At the ML-r2SCAN with HSE06's shift level, amorphous As65Se35 (remark: a learned potential made the glass; this method failed a lab check) shows an estimated Tauc-plot optical bandgap of 1.20 eV.